Predictions of a model fitted to DFT for materials that may not exist (not calculations)

formula & functional & valence offset (film less substrate) [eV] \\
\hline
TiO2(100) [P42/mnm]/rhombohedral Th3N4(0001) & ML-r2SCAN+rVV10 with HSE06 band edges & -2.27 \\
trigonal SrZn2P2(10-11)/cubic Si(100), lattice match 3 & ML-r2SCAN+rVV10 with HSE06 band edges & -0.06 \\